cubic Cu₃NbSe₄(100)/monoclinic CuAl(001) stack by ML-r2SCAN+rVV10 (remark: this method failed a lab check) => interface separation energy 1.34 J/m2
orthorhombic TaVO₅(100)/orthorhombic IrSi(010) stack by ML-r2SCAN+rVV10 (remark: this method failed a lab check) => interface separation energy 1.09 J/m2
R-3m MgAl2Se4(0001) on Pmc21 InGaN2(010) [wurtzite (10-10)] by ML-r2SCAN+rVV10 (remark: this method failed a lab check) => interface separation energy 0.39 J/m2
cubic Bi₄Si₃O₁₂(100)/orthorhombic SrZnO₂(101) stack, fit 2 by ML-r2SCAN+rVV10 (remark: this method failed a lab check) => interface separation energy 1.13 J/m2
cubic LaAlO₃(110)/monoclinic YNbO₄(010) stack by ML-r2SCAN+rVV10 (remark: this method failed a lab check) => interface separation energy 1.49 J/m2
P3121 BeF2(10-11) on R-3m RbTmS2(10-14) by ML-r2SCAN+rVV10 (remark: this method failed a lab check) => interface separation energy 0.76 J/m2
Fm-3m PrH2(110) on Fm-3m GeTe(110) by ML-r2SCAN+rVV10 (remark: this method failed a lab check) => interface separation energy 1.43 J/m2
TiSi₂(010) [Fddd]/cubic BaS(100) stack by ML-r2SCAN+rVV10 (remark: this method failed a lab check) => interface separation energy 0.77 J/m2